ML-r2SCAN gives the (110) surface of AgCuO (Cmme) (from the bulk band edges) an ionization potential of 4.70 eV. ML-r²SCAN+rVV10 gives CaCdSe2 (11-20) (R-3m) (from the bulk band edges) an ionization potential of 5.23 eV. ML-r2SCAN gives Ba2H8O8Ru (010) (P2_1/c) (from the bulk band edges) an ionization potential of 3.83 eV. ML-r2SCAN predicts that Mg2Nb2O7 (130) (Cmc2_1) (from the bulk band edges) has an ionization potential of 7.40 eV. ML-HSE06 gives Ba4Co5O20Ra6 (33-1) (Cc) (from the bulk band edges) an ionization potential of 5.02 eV. ML-r2SCAN predicts that barium iodate (210) (Pa-3) (from the bulk band edges) has an ionization potential of 7.05 eV. ML-r²SCAN+rVV10 gives nitryl fluoride (100) (Fmm2) (from the bulk band edges) an ionization potential of 8.93 eV. ML-HSE06 gives Ba6O10SiTi (110) (Cccm) (from the bulk band edges) an ionization potential of 4.23 eV.